Machine-learning estimates for real and hypothetical materials

ML-r²SCAN+rVV10 run on bilayer Na2Mo(OH)6 (remark: this method failed a lab check) finished: reversible work of separation per unit interface area = 0.502 J m-2
ML-r²SCAN+rVV10 with HSE06 band edges run on P4/nmm PaAs2(001)/Fm-3m BaSe(100) interface (remark: this method failed a lab check) finished: Schottky barrier height for electrons = 1.60 eV
ML-HSE06 + spin-orbit coupling run on Hg0.3125Zn0.625Cd0.0625S0.625Se0.375/Zn0.6875Mg0.3125S0.4375Te0.5625 heterojunction (substrate: ZnSe(110)) (remark: this method failed a lab check) finished: CBO (Zn0.6875Mg0.3125S0.4375Te0.5625 − Hg0.3125Zn0.625Cd0.0625S0.625Se0.375) = 1.05 eV
ML-r²SCAN+U run on Ba4Ni3V(As2O7)4 [P1] finished: compression modulus = 63 GPa
ML-r²SCAN on a learned potential's paths run on Ir3Al [Pmmn, #59], iridium diffusing interstitially, path: the easiest finished: diffusion energy barrier = 0.76 eV
ML-HSE06 hybrid DFT run on InZr2Ta4 [C2/c, #15] finished: predicted band gap Eg = 0.00 eV
an ML model of a learned potential run on amorphous Ge36Si10Te54 finished: density (d) = 5.05 g/cm3
ML-r²SCAN+rVV10 run on Tl2PbHfS4 [C2/c, #15] finished: effective mass of electrons = 0.32 mₑ
ML-r2SCAN meta-GGA run on U3Ti4NbB2C6 [R-3m, #166] (remark: without LO-TO splitting) finished: highest phonon wavenumber at q = 0 (without LO–TO splitting) = 771 cm⁻¹
an ML model of a learned potential run on non-crystalline AlGaSrTiOxNy (Al:Ga:Sr:Ti = 36:31:25:8, O:N = 66:34) finished: density (d) = 3.89 g/cm3
ML-r²SCAN with HSE06 band edges run on KOH·H2O [Cmc2_1, #36], interstitial hydrogen, at the allowed chemical potentials that minimize its formation energy (remark: further charges may be stable) finished: defect formation enthalpy with the Fermi energy at midgap = 0.83 eV
ML-r²SCAN+rVV10 with HSE06 band edges run on RbYS2 [R-3m], Sr on Rb's site (remark: further charges may be stable) finished: (+1/0) thermodynamic transition level above the valence band edge = 3.20 eV
ML-r²SCAN+rVV10 run on P-4m2 Si3Ge(210) [diamond structure (310)] on Fd-3m Ge(110) (remark: this method failed a lab check) finished: work of separation (WoS) = 2.56 J m-2
ML-HSE06 hybrid DFT run on ordered NaGa0.5Al0.5SeS [C2, #5] finished: electronic dielectric constant = 4.24
ML-r2SCAN meta-GGA run on (110) ZnAl2SiN4 surface [Imma, #74] finished: VBM depth below vacuum = 5.13 eV
ML-HSE06 + spin-orbit coupling run on AlGaAs (Al content 62.5%)/In0.125Ga0.875As0.5625P0.4375 heterojunction (substrate: InP(001)) (remark: this method failed a lab check) finished: VBO (Al0.625Ga0.375As − In0.125Ga0.875As0.5625P0.4375) = -0.23 eV